Values estimated by a neural network for materials that may not exist (not simulated directly)

When LaCuOS (P4/nmm) is calculated with ML-DFT-HSE06, the estimated band gap Eg is 2.88 eV.
When orthorhombic lanthanum yttrium oxide (110) deposited on spinel zinc chromite (100) is calculated with ML-r²SCAN+rVV10 (remark: this method failed a lab check), the work of interfacial separation is 2.63 J m⁻².
We ran ML-DFT-r2SCAN on Au and La on each other's sites in LaAuSi (P-6m2) (charge: 0) and found that its close anti-site pair energy is 4.88 eV.
We ran ML-DFT-r2SCAN on Cu–Ta–B metallic glass (48 at.% Cu, 22 at.% Ta and 30 at.% B) (remark: a learned potential made the glass) and found that its density ρ is 10.70 g/cm^3.
We ran ML-r²SCAN+rVV10 on KCd2Ga2AgTe6 (P-1) and found that its bulk modulus B0 is 28.7 GPa.
When a film of hexagonal magnesium diboride (10-10) on rhombohedral thallium bismuth telluride (0001) is calculated with ML-r²SCAN+rVV10 with HSE06 band edges (remark: this method failed a lab check), the electron injection barrier is -0.36 eV.
When tetragonal Si3Ge(110) [diamond structure (100)] grown on tetragonal InGaP2(001) [zincblende (100)] is calculated with ML-r²SCAN+rVV10 with HSE06 band edges, the VBM of Si3Ge relative to InGaP2 is 0.40 eV.
When Te4S7O (R3, rhombohedral) is calculated with ML-r²SCAN+rVV10, the hole effective mass is 1.53 mₑ.
We ran ML-RPBE on the (110) MgV2 surface (Fd-3m, cubic) and found that its Ead of C using RPBE is 0.68 eV.
We ran ML-r²SCAN+rVV10 with HSE06 band edges on a film of C15 NdPt2(110) on cubic cadmium selenide (100) (remark: this method failed a lab check; 4f levels left out) and found that its electron injection barrier is 0.01 eV.
When amorphous Ta61Nb36Zr3 oxide is calculated with ML-r²SCAN+rVV10 (remark: a learned potential made the glass), the formation energy per atom is -2.97 eV per atom.
We ran ML-DFT-r2SCAN on the (20-21) Hf2Fe3Mg surface (P63/mmc, hexagonal) and found that its surface energy per unit area is 2.10 J m⁻².
We ran ML-DFT-PBEsol on YPd (Cmcm) and found that its estimated band gap Eg is 0.00 eV.
When nickel(111)/bismuth oxide (−101) (bismite type) is calculated with ML-r²SCAN+rVV10 with HSE06 band edges, the electron injection barrier is 1.53 eV.
We ran ML-r²SCAN with HSE06 band edges on VCoSi deposited on 4H-SiC(0001) (remark: this method failed a lab check) and found that its electron injection barrier is 1.17 eV.
When the (01-12) surface of Ta6Co6Si (R-3m) is calculated with an ML model of the study of adsorption in HSE06 (starting from r²SCAN's structures), the HSE06 adsorption energy of O is -2.43 eV.